Estimates for ideal, clean interfaces

TiRe(110)/HfRu(100); estimated r2SCAN+rVV10; interface separation energy 5.38 J/m2
TiIr$_{3}$(100)/Hf$_{5}$Si$_{3}$(10$\bar{1}$0); estimated r2SCAN+rVV10; interface separation energy 6.04 J/m2
HfB$_{2}$(10$\bar{1}$1)/TlF$_{3}$(010); estimated r2SCAN+rVV10 (remark: this method failed a lab check: work of separation); interface separation energy 4.08 J/m2
ZrRu(110)/HfRu(100); estimated r2SCAN+rVV10; interface separation energy 4.69 J/m2
Im-3m Ta(110) on P213 PtAl(111); estimated r2SCAN+rVV10; interface separation energy 4.41 J/m2
NiTe$_{2}$(0001)/Ta$_{6}$S(001); estimated r2SCAN+rVV10; interface separation energy 2.83 J/m2
Fm-3m Cs2TeCl6(110) on Pnna GeAsSe(001); estimated r2SCAN+rVV10; interface separation energy 0.17 J/m2
HfGe$_{2}$(001)/RbLuSe$_{2}$(10$\bar{1}$4); estimated r2SCAN+rVV10 (remark: this method failed a lab check: work of separation); interface separation energy 0.65 J/m2
Ba$_{3}$SiO$_{5}$(001)/NaRhO$_{2}$(10$\bar{1}$4); estimated r2SCAN+rVV10; interface separation energy 0.75 J/m2
TiRe(111)/YNbO$_{4}$(010); estimated r2SCAN+rVV10 (remark: this method failed a lab check: work of separation); interface separation energy 1.59 J/m2
NbTe$_{2}$(20$\bar{1}$)/Be(0001); estimated r2SCAN+rVV10; interface separation energy 0.48 J/m2
YbIn(111)/body-centered cubic W(110); estimated r2SCAN+rVV10; interface separation energy 3.01 J/m2
PdAs$_{2}$(110)/NbP(001); estimated r2SCAN+rVV10; interface separation energy 3.16 J/m2
KLaO$_{2}$(0001)/LaSeF(10$\bar{1}$2); estimated r2SCAN+rVV10; interface separation energy 0.4 J/m2
Cu(110)/LiOH(001); estimated r2SCAN+rVV10 (remark: this method failed a lab check: work of separation); interface separation energy 0.54 J/m2
F-43m LiZnP(110) on P4/nmm ThOTe(001); estimated r2SCAN+rVV10; interface separation energy 0.32 J/m2
Ti$_{6}$Ge$_{5}$(010)/Sr$_{2}$Si(001); estimated r2SCAN+rVV10 (remark: this method failed a lab check: work of separation); interface separation energy 1.67 J/m2
NiAl(110)/ScSi(001); estimated r2SCAN+rVV10; interface separation energy 2.46 J/m2
Pm-3m PrCd(100) on Fm-3m Ag(111); estimated r2SCAN+rVV10; interface separation energy 1.93 J/m2
FePt(001)/KNdS$_{2}$(0001); estimated r2SCAN+rVV10 (remark: this method failed a lab check: work of separation); interface separation energy 0.46 J/m2
NbPd$_{3}$(001)/Mg(0001); estimated r2SCAN+rVV10; interface separation energy 3.03 J/m2
Au(001)/MgWO$_{4}$($\bar{1}$11); estimated r2SCAN+rVV10 (remark: this method failed a lab check: a work of adhesion's change between two substrates); work of interfacial separation per unit area 0.56 J/m2
PdTe$_{2}$(0001)/CdBr$_{2}$(0001) [4H polytype]; estimated r2SCAN+rVV10 (remark: this method failed a lab check: work of separation); interface separation energy 0.27 J/m2
Ba$_{3}$V$_{2}$O$_{8}$(01$\bar{1}$2)/CuInS$_{2}$(110); estimated r2SCAN+rVV10; interface separation energy 0.85 J/m2